Machine-learning estimates, not calculations

| crystal | method | remark | result |
|---|---|---|---|
| film of hexagonal nickel arsenide (10-10) on orthorhombic lanthanum yttrium oxide (001) | surrogate r2SCAN+rVV10 | this method failed a lab check: work of separation | work per unit area to separate the interface into two free surfaces 1.06 J m-2 |
| Pm-3m CuAu3(110) on P63/mmc Pm(0001) | surrogate r2SCAN+rVV10 | - | work per unit area to separate the interface into two free surfaces 3.29 J m-2 |
| film of face-centered cubic aluminum (111) on orthorhombic platinum digermanide (110) | surrogate r2SCAN+rVV10 | - | work per unit area to separate the interface into two free surfaces 1.52 J m-2 |
| film of orthorhombic platinum digermanide (110) on wurtzite copper(I) iodide (0001)B | surrogate r2SCAN+rVV10 | this method failed a lab check: work of separation | work per unit area to separate the interface into two free surfaces 0.26 J m-2 |
| film of D03 LaMg<sub>3</sub> (100) on orthorhombic dicalcium silicide (001) | surrogate r2SCAN+rVV10 | this method failed a lab check: work of separation | work per unit area to separate the interface into two free surfaces 1.25 J m-2 |
| film of tetragonal tungsten disilicide (001) on orthorhombic Cu<sub>3</sub>AsS<sub>4</sub> (110) | surrogate r2SCAN+rVV10 | this method failed a lab check: work of separation | work per unit area to separate the interface into two free surfaces 1.55 J m-2 |
| film of cubic Ir<sub>3</sub>Ge<sub>7</sub> (110) on hexagonal chromium disilicide (10-10) | surrogate r2SCAN+rVV10 | this method failed a lab check: work of separation | work per unit area to separate the interface into two free surfaces 3.22 J m-2 |
| film of cubic zirconium carbide (100) on tetragonal Ti<sub>5</sub>Te<sub>4</sub> (100) | surrogate r2SCAN+rVV10 | - | work per unit area to separate the interface into two free surfaces 0.63 J m-2 |
| film of cubic magnesium germanide (110) on orthorhombic scandium(III) selenide (001) | surrogate r2SCAN+rVV10 | - | work per unit area to separate the interface into two free surfaces 0.81 J m-2 |
| film of cubic FeCo (110) on trigonal magnesium iodide (0001) | surrogate r2SCAN+rVV10 | this method failed a lab check: work of separation | work per unit area to separate the interface into two free surfaces 0.4 J m-2 |
| thallium (0001) on ditungsten boride (101) (CuAl2 type) | surrogate r2SCAN+rVV10 | this method has passed no lab check, and failed one on pairs that react | reversible work per unit area to separate the interface into two free surfaces 2.03 J m-2 |
| iron (110) on tin dioxide (100) (rutile type) | surrogate r2SCAN+rVV10 | this method failed a lab check: a work of adhesion's change between two substrates | reversible work per unit area to separate the interface into two free surfaces 2.99 J m-2 |
| film of trigonal lanthanum oxide (0001) on tetragonal palladium(II) selenide (100) | surrogate r2SCAN+rVV10 | - | work per unit area to separate the interface into two free surfaces 0.94 J m-2 |
| film of face-centered cubic rhodium (100) on cubic cobalt monosilicide (100) | surrogate r2SCAN+rVV10 | - | work per unit area to separate the interface into two free surfaces 4.55 J m-2 |
| film of chalcopyrite silver aluminum telluride (110) on tetragonal Cu<sub>2</sub>HgSiTe<sub>4</sub> (110) | surrogate r2SCAN+rVV10 | - | work per unit area to separate the interface into two free surfaces 0.67 J m-2 |
| film of Co2Si-type dinickel germanide (001) on tetragonal titanium aluminide (101) | surrogate r2SCAN+rVV10 | - | work per unit area to separate the interface into two free surfaces 4.25 J m-2 |
| film of MgCu2-type ScNi<sub>2</sub> (111) on trigonal neodymium oxyselenide (0001) | surrogate r2SCAN+rVV10 | this method failed a lab check: work of separation | work per unit area to separate the interface into two free surfaces 1.8 J m-2 |
| film of NaCl-type indium monotelluride (110) on hexagonal boron nitride (0001) | surrogate r2SCAN+rVV10 | this method failed a lab check: work of separation | work per unit area to separate the interface into two free surfaces 0.32 J m-2 |
| R-3m RbErS2(10-14) on P63mc AlN(11-20) | surrogate r2SCAN+rVV10 | - | work per unit area to separate the interface into two free surfaces 0.84 J m-2 |
| P63/mmc Ti(0001) on Fm-3m YH2(110) | surrogate r2SCAN+rVV10 | - | work per unit area to separate the interface into two free surfaces 2.35 J m-2 |
| film of hexagonal Nb<sub>4</sub>AlC<sub>3</sub> (0001) on palmierite-type Ba<sub>3</sub>P<sub>2</sub>O<sub>8</sub> (01-15) | surrogate r2SCAN+rVV10 | this method failed a lab check: work of separation | work per unit area to separate the interface into two free surfaces 1.15 J m-2 |
| film of fcc copper (100) on tetragonal praseodymium oxyiodide (001) | surrogate r2SCAN+rVV10 | this method failed a lab check: work of separation | work per unit area to separate the interface into two free surfaces 0.41 J m-2 |
| cobalt (0001) on pentatitanium trisilicide (10−10) (Mn5Si3 type) | surrogate r2SCAN+rVV10 | this method has passed no lab check, and failed one on pairs that react | reversible work per unit area to separate the interface into two free surfaces 4.4 J m-2 |
| film of γ-Ni (100) on B1 holmium monosulfide (100) | surrogate r2SCAN+rVV10 | - | work per unit area to separate the interface into two free surfaces 2.33 J m-2 |
| film of cubic trivanadium silicide (110) on cubic cobalt disilicide (110) | surrogate r2SCAN+rVV10 | - | work per unit area to separate the interface into two free surfaces 4.48 J m-2 |
| film of rhombohedral scandium borate (10-11) on rhombohedral gallium oxide (01-12) | surrogate r2SCAN+rVV10 | - | work per unit area to separate the interface into two free surfaces 1.32 J m-2 |
| film of orthorhombic iron monoboride (001) on B1 terbium monotelluride (100) | surrogate r2SCAN+rVV10 | - | work per unit area to separate the interface into two free surfaces 1.82 J m-2 |
| cerium (001) on sodium fluoride (110) (rock salt type) | surrogate r2SCAN+rVV10 | this method failed a lab check: a work of adhesion's change between two substrates | reversible work per unit area to separate the interface into two free surfaces 0.76 J m-2 |
| Im-3m Na(100) on P-3m1 PdTe2(0001) | surrogate r2SCAN+rVV10 | - | work per unit area to separate the interface into two free surfaces 1.17 J m-2 |
| film of cubic HfRu (100) on rhombohedral antimony (0001) | surrogate r2SCAN+rVV10 | - | work per unit area to separate the interface into two free surfaces 2.65 J m-2 |
| P6/mmm ThNi2(10-11) on Pna21 ZnSiN2(100) | surrogate r2SCAN+rVV10 | this method failed a lab check: work of separation | work per unit area to separate the interface into two free surfaces 3 J m-2 |
| film of hexagonal cobalt (0001) on cubic potassium chloride (100) | surrogate r2SCAN+rVV10 | this method failed a lab check: work of separation | work per unit area to separate the interface into two free surfaces 0.43 J m-2 |